Machine-learning estimates, not calculations

Calculations on RuS2(100)/Cu2ZnSnS4(001) with surrogate r²SCAN+rVV10 yield a work of separation of 0.99 J/m². With surrogate r²SCAN+rVV10, we obtain for R-3m Ca2AsI(10-14) on Pm-3m K3AuO(110) a work of separation of 0.51 J/m². Calculations on HfRu(100)/LaBr3(11-20) with surrogate r²SCAN+rVV10 (remark: this method failed a lab check: work of separation) yield a work of separation of 0.92 J/m². With surrogate r²SCAN+rVV10, we obtain for Ta3B2(110)/FeAl3Si2(110) a work of separation of 3.97 J/m². With surrogate r²SCAN+rVV10, we obtain for Pm-3m FeCo(110) on P-3m1 Mg3Sb2(01-11) (remark: this method failed a lab check: work of separation) a work of separation of 1.77 J/m². With surrogate r²SCAN+rVV10, we obtain for P63mc MoN(11-20) on Fm-3m Ca(110) a work of separation of 2.09 J/m². Calculations on Fe3Al(110)/ZnSnAs2(110) with surrogate r²SCAN+rVV10 (remark: this method failed a lab check: work of separation) yield a work of separation of 2.12 J/m². With surrogate r²SCAN+rVV10, we obtain for zinc-blende BN(110)/ZnAs(100) a work of separation of 0.45 J/m². With surrogate r²SCAN+rVV10, we obtain for Cu(111)/NbGe2(10-10) a work of separation of 2.61 J/m². Calculations on ScPt3(100)/Pd4S(001) with surrogate r²SCAN+rVV10 yield a work of separation of 3.77 J/m². Calculations on MoC(10-10)/HoS(100) with surrogate r²SCAN+rVV10 yield a work of separation of 2.15 J/m². With surrogate r²SCAN+rVV10, we obtain for PdHg(101)/Ta2B(211) a work of separation of 3.08 J/m². With surrogate r²SCAN+rVV10, we obtain for RuO2(100)/CuAu3(100) a work of separation of 1.65 J/m². With surrogate r²SCAN+rVV10, we obtain for Y2BiO2(103)/Si3Ge(210) [diamond structure (310)] (remark: this method failed a lab check: work of separation) a work of separation of 1.36 J/m². Calculations on P63/mmc K3Bi(0001) on I-42d CuInS2(101) with surrogate r²SCAN+rVV10 yield a work of separation of 0.76 J/m². Calculations on Fm-3m NiSi2(110) on R-3c LaAlO3(11-20) with surrogate r²SCAN+rVV10 (remark: this method failed a lab check: work of separation) yield a work of separation of 1.47 J/m². Calculations on In(101)/ScPd3(100) with surrogate r²SCAN+rVV10 yield a work of separation of 2.97 J/m². With surrogate r²SCAN+rVV10, we obtain for P21/m MoTe2(001) on I41/amd TbVO4(110) (remark: this method failed a lab check: work of separation) a work of separation of 0.29 J/m². With surrogate r²SCAN+rVV10, we obtain for YMg(100)/Ir3Si4(100) a work of separation of 3.87 J/m². Calculations on FeNi(100)/Ni3Sn4(20-1) with surrogate r²SCAN+rVV10 yield a work of separation of 3.09 J/m². With surrogate r²SCAN+rVV10, we obtain for ScB2(11-20)/LaOF(101) (remark: this method failed a lab check: work of separation) a work of separation of 1.37 J/m². With surrogate r²SCAN+rVV10, we obtain for ZrB2(10-11)/HfSi(110) a work of separation of 3.14 J/m². With surrogate r²SCAN+rVV10, we obtain for the In(101)/Si-ended Mo3Si(110) interface (remark: this method has passed no lab check, and failed one on pairs that react) a work of separation of 1.52 J/m². With surrogate r²SCAN+rVV10, we obtain for P4/mbm Hf3Si2(110) on Fm-3m Al(100) a work of separation of 3.6 J/m². Calculations on PdGa(100)/cubic C(100) with surrogate r²SCAN+rVV10 (remark: this method failed a lab check: work of separation) yield a work of separation of 2.58 J/m². Calculations on Pm-3n Nb3Te(111) on Pm-3m LiTl(111) with surrogate r²SCAN+rVV10 yield a work of separation of 2.07 J/m². Calculations on hexagonal CdS(10-10)/KHoS2(0001) with surrogate r²SCAN+rVV10 yield a work of separation of 0.4 J/m². Calculations on PtCoO2(01-12)/NbB(111) with surrogate r²SCAN+rVV10 yield a work of separation of 3.26 J/m². With surrogate r²SCAN+rVV10, we obtain for Pa(110)/Ta2GaC(0001) a work of separation of 4.64 J/m². With surrogate r²SCAN+rVV10, we obtain for V(110) on ZrO2(111) (baddeleyite structure) (remark: this method failed a lab check: a work of adhesion's change between two substrates) a work of separation of 2.5 J/m². With surrogate r²SCAN+rVV10, we obtain for RbF(100)/AuBr(001) a work of separation of 0.16 J/m². With surrogate r²SCAN+rVV10, we obtain for Pm-3m VTc(110) on P6/mmm TaB2(10-11) a work of separation of 4.86 J/m².